Estimated by a model fitted to DFT

## Hf0.5Zr0.5O2 in hafnia's polar orthorhombic form, with Hf and Zr in alternate (001) planes, Na-on-Hf substitution and substitutional C on the O site side by side
estimated HSE06 results
remark: shallow levels aren't counted
energy of the +5/+3 transition above the valence band top: 1.05 eV